Surrogate-model predictions

Sulfur hopping between interstitial positions in 3C-silicon carbide (singly positive) was studied in ML-predicted HSE06, where its migration barrier equals 1.92 eV.